However they are worded, all statements below give machine-learned estimates of the named method's results, not calculations or measurements. Some random noise has been added.

[surrogate HSE06] The neutral binding energy (referenced to the two isolated neutral defects, positive if pairing is favoured) for Al occupying one Si site next to one Sc atom in an interstitial position in SiGe is 2.0 eV.
Turning to substitutional vanadium on the Ge site immediately neighbouring substitutional Mg on the Si site in SiGe, the surrogate HSE06 binding energy (drop in energy from two distant neutral defects to one neutral pair) amounts to 2.0 eV.
In this work, the relaxed interfacial work of separation for Hf-ended aluminium diboride-type HfB2(0001) covered first with F at 1/4 monolayer coverage and then with In(101) (remark: this method has passed no lab check, and failed one on pairs that react) at the surrogate r2SCAN+rVV10 level is 2.0 J/m2.
Surrogate HSE06 | a defect pair in orthorhombic Si2N2O with the Be_Si substitutional defect next to the B_i defect (remark: all defects neutral) | defect-pair binding energy | 7.6 eV
For an extra Mn atom between lattice sites located at the Si(110)/SrGe boundary (remark: an idealized interface), the solute segregation energy (energy with the dopant at its preferred interface site less that with it in the semiconductor) expected from surrogate r2SCAN is -1.4 eV.
Entry for the Sn-on-Ge substitution with Cu occupying one Ge site as its nearest neighbour in germanium (remark: all defects neutral): surrogate HSE06 binding energy = 0.2 eV.
